Surrogate-model predictions

ML-predicted r2SCAN gives migration of the Cr interstitial in anatase TiO2 (q=+6) a migration barrier of 1.84 eV.
estimated r2SCAN predicts that migration of the Pd interstitial in zircon-type ZrSiO4 (q=0) has a migration barrier of 0.14 eV.
ML-predicted r2SCAN gives C migration by the vacancy mechanism in Al2O3 in R-3c (corundum, on O's site, paired with a vacancy of O, charge +2) a migration barrier of 2.62 eV.
surrogate HSE06 gives migration of the Lu interstitial in monoclinic HfO2 (q=+3) a migration barrier of 2.42 eV.
estimated HSE06 gives diffusion of In-site W via In vacancies in InP (q=0) a migration barrier of 2.26 eV.
ML-predicted r2SCAN predicts that migration of the W interstitial in diamond-cubic C (q=+1) has a migration barrier of 3.73 eV.
surrogate HSE06 gives Fe migration by the interstitial mechanism in Si3N4 in P63/m (β-phase, charge +3) a migration barrier of 0.38 eV.
surrogate HSE06 gives diffusion of C-site I via C vacancies in 4H-SiC (q=-1) a migration barrier of 4.89 eV.
ML-estimated HSE06 gives N migration by the interstitial mechanism in Y2O3 in Ia-3 (bixbyite, charge +1) a migration barrier of 1.98 eV.
ML-estimated r2SCAN gives migration of the Cu interstitial in zinc-blende BAs (q=-1) a migration barrier of 1.15 eV.
surrogate r2SCAN gives migration of the Sb interstitial in β-Ga2O3 (q=-1) a migration barrier of 0.47 eV.
estimated r2SCAN gives diffusion of F-site S via F vacancies in fluorite-type CaF2 (q=0) a migration barrier of 1.72 eV.